Values estimated by a neural network for real and hypothetical materials.

Task: estimate the ML model of the study of adsorption in HSE06 (starting from r2SCAN's structures) result for a GeIn₂Te(100) slab (I4̄2d).
Answer: O adsorption energy (HSE06) 0.60 eV

Q: What does ML-r2SCAN give for crystalline Cd3TiC4 on amorphous ZrO2 with 2 O/nm² between them (remark: a learned potential made the glass; this method failed a lab check)?
A: The effective work function of the metal on the dielectric is 3.83 eV.

Task: estimate the ML-HSE06 + spin-orbit coupling result for the In₀.₅₆₂₅Al₀.₄₃₇₅As₀.₈₇₅Sb₀.₁₂₅/InAs heterojunction on a (110) In₀.₃₇₅Ga₀.₆₂₅As substrate (remark: this method failed a lab check).
Answer: E_v(In₀.₅₆₂₅Al₀.₄₃₇₅As₀.₈₇₅Sb₀.₁₂₅) - E_v(InAs) -0.17 eV

Q: What does ML-PBEsol give for a CdSr₄Tb(130) slab (Cmmm)?
A: The work function Φ is 2.77 eV.

Task: estimate the ML-r2SCAN result for In₂N₄SrZr (P3m1).
Answer: formation enthalpy -0.75 eV atom⁻¹

Task: estimate the ML-r2SCAN+rVV10 with HSE06 band edges result for a film of β-SiB₃(010) on cubic Ge(100), fit 2.
Answer: E_v(SiB₃) - E_v(Ge) -1.23 eV

Q: What does ML-r2SCAN give for AgCa₂MgN (P4/mmm)?
A: The bulk modulus B is 59 GPa.

Q: What does ML-r2SCAN give for a-Ta₀.₇₇Si₀.₂₃O₂.₀₄₄N₀.₂₂₇ (remark: a learned potential made the glass)?
A: The dielectric constant κ (static) is 14.8.

Q: What does ML-r2SCAN with HSE06's shift give for amorphous 68.5ZrO₂·10.5La₂O₃·21SiO₂ (remark: a learned potential made the glass; this method failed a lab check)?
A: The estimated Tauc optical gap is 5.34 eV.

Task: estimate the ML-r2SCAN result for a neutral Sn vacancy in Y2Ag2Sn (P4/mbm) (Sn-rich).
Answer: formation energy E_f 2.41 eV

Task: estimate the ML-r2SCAN result for Mo₈O₃₂SiZr₃ (C2).
Answer: bulk modulus B 54 GPa

Task: estimate the ML model of a dielectric-dependent hybrid + spin-orbit coupling result for the La₀.₅Bi₀.₅Al₀.₂₅Sc₀.₇₅O₃/K₀.₅Ag₀.₅NbO₃ heterojunction on a (001) PbHfO₃ substrate (remark: this method failed a lab check).
Answer: E_c(K₀.₅Ag₀.₅NbO₃) - E_c(La₀.₅Bi₀.₅Al₀.₂₅Sc₀.₇₅O₃) -1.38 eV

Q: What does ML-r2SCAN give for Ag₄GeS₈SnZn₂ (I4̄2m) (remark: without LO-TO splitting)?
A: The top zone-centre optical mode is 375 cm⁻¹.

Task: estimate the ML-r2SCAN+U result for a CrO₆Sc₂Zn(010) slab (Pmc2₁) (from the bulk band edges).
Answer: IP 5.99 eV

Task: estimate the ML-r2SCAN and r2SCAN+rVV10 result for Al₂PS₁₁Sr₂Y₅ (P2₁).
Answer: electronic part of the relative permittivity (ε_el) 5.97

Task: estimate the ML-RPBE result for a NbPd₃(110) slab (Pm3̄m).
Answer: energy of hydrogen adsorption with the revised Perdew–Burke–Ernzerhof (RPBE) functional -0.39 eV

Task: estimate the ML-HSE06 result for Na₃Se₄V (P4̄2₁c).
Answer: electronic part of the relative permittivity (ε_el) 4.88

Q: What does ML-r2SCAN give for an IrLa gate on Al₂O₃, with 4.5 interfacial O atoms per nm² (remark: a learned potential made the glass; this method failed a lab check)?
A: The effective work function of the metal on the dielectric is 3.44 eV.

Q: What does ML-r2SCAN+rVV10 give for the (010) surface of Ra4Ti2Sb2O13 (Imm2)?
A: The IP is 5.53 eV.

Q: What does ML-r2SCAN give for Zn as a dilute alloying solute in hcp osmium?
A: The solution energy E_sol (elemental solute reference) is 1.19 eV.

Task: estimate the ML-r2SCAN result for Al₂La₈Pd (C2/m).
Answer: estimated energy gap 0.00 eV

Task: estimate the ML-r2SCAN+U result for Co₁₁CuFO₁₁ (C2/m).
Answer: m_h 5.1 m0

Q: What does ML-r2SCAN+rVV10 give for a CuIn₅S₄Se₄(110) slab (P4̄2m)?
A: The surface energy σ is 0.60 J/m².

Q: What does ML-r2SCAN+rVV10 give for H₁₀C₁₀N₄O (I4mm)?
A: The formation enthalpy is -0.04 eV atom⁻¹.